Estimated by a model fitted to DFT

Crystal	Symmetry	Case	Theory	Result
rutile SnO2	-	Sb substituting for Sn paired with an extra, interstitial Cr atom	ML-predicted HSE06	binding energy (positive if they attract) (between neutral defects) 0.15 eV
cubic GaAs	-	Ag_Ga substitutional defect adjacent to the O interstitial	estimated HSE06	pair binding energy (Ag_Ga(-2) + O_i(0) → Ag_Ga–O_i(-2)) -0.02 eV
4H-SiC	P63mc	one Si atom in place of a host C atom as a nearest neighbour of interstitial Ni	ML-HSE06	binding energy, neutral complex from neutral partners 0.56 eV
2H-MoS2	P63/mmc	C interstitial paired with O on the S sublattice at nearest-neighbour distance	ML-estimated HSE06	binding energy (positive if they attract) (O_S(0) + C_i(-1) → O_S–C_i(-1)) 0.65 eV